A fitted model's guesses for known or invented materials (not calculations).

Crystal & Functional & Remark & Result \\
\hline
Zn0.1875Cd0.8125Se/In0.75Ga0.25As0.9375P0.0625 on ZnTe(001) & ML-HSE06+SOC & this method failed a lab check & conduction band step from Zn0.1875Cd0.8125Se to In0.75Ga0.25As0.9375P0.0625 -0.31 eV \\
MgS/ZnTe0.5625S0.4375, coherently strained to (001)-oriented GaAs0.6P0.4 & ML-HSE06+SOC & this method failed a lab check & conduction band step from MgS to ZnS0.4375Te0.5625 -0.14 eV \\